These calculated values have been blurred a little, so none is exact.

The approximate r2SCAN with HSE06 band edges hole Schottky barrier for antimony on top of InGaP2(110) (remark: this method failed a lab check: a barrier's change between two contacts on one III–V crystal; this method failed a lab check: a barrier's change between two nitrides or other such compounds on Si or Ge) is 1.00 eV.
The predicted hole Schottky barrier for ScRe2 on top of aluminum nitride (000-1) (remark: this method failed its lab check), using approximate r2SCAN with HSE06 band edges, is 4.39 eV.
Checked the approximate r2SCAN+rVV10 with HSE06 band edges hole Schottky barrier for a hexagonal tungsten diboride (0001) contact on hexagonal InGaO3(0001) (remark: this method failed a lab check: a barrier's change between two metals on one substrate) and got about 3.2 eV.
Question: For lithium on top of silicon(110), what is the hole Schottky barrier in approximate r2SCAN with HSE06 band edges? Answer: 1.10 eV.
Approximate r2SCAN with HSE06 band edges hole Schottky barrier for VP on GaAs(001) (remark: this method failed its lab check): about 1.08 eV.
The short answer is that the approximate r2SCAN with HSE06 band edges hole Schottky barrier for triiron silicide on top of InAlAs2(001) (remark: this method failed a lab check: a barrier's change between two contacts on one III–V crystal; this method failed a lab check: a barrier's change between two nitrides or other such compounds on Si or Ge) is 0.91 eV.
The short answer is that the approximate r2SCAN with HSE06 band edges hole Schottky barrier for niobium on top of gallium phosphide (110) (remark: this method failed a lab check: a barrier's change between two contacts on one III–V crystal; this method failed a lab check: a barrier's change between two nitrides or other such compounds on Si or Ge) is 0.94 eV.
Question: For Pd3B on SiGe(110) (remark: this method failed its lab check), what is the hole Schottky barrier in approximate r2SCAN with HSE06 band edges? Answer: 0.1 eV.
Entry for a-Sr0.7Si0.3O1.3/gallium nitride (remark: a learned potential made the glass): approximate r2SCAN with hybrid band edges valence band offset ΔEv (positive if lower in Sr0.7Si0.3O1.3) = 0.52 eV.
Approximate r2SCAN with HSE06 band edges puts the hole Schottky barrier for V3Sn on top of silicon(111) (remark: this method failed its lab check) at about 1.09 eV.
Turning to 1L-ZrS3 supported on copper(111) (remark: the sheet didn't stay whole; this method failed a lab check: a barrier's change between two contacts, against spectra), the approximate r2SCAN+rVV10 with HSE06 band edges hole Schottky barrier amounts to 2.05 eV.
With approximate r2SCAN with HSE06 band edges, the hole Schottky barrier for thallium on top of InAlP2(110) (remark: this method failed a lab check: a barrier's change between two contacts on one III–V crystal; this method failed a lab check: a barrier's change between two nitrides or other such compounds on Si or Ge) is about 1.01 eV.
For a tetragonal zirconium silicon selenide (001) contact on cubic yttrium nitride (100) (remark: this method failed a lab check: a barrier's change between two metals on one substrate), the approximate r2SCAN+rVV10 with HSE06 band edges hole Schottky barrier is about 0.14 eV.
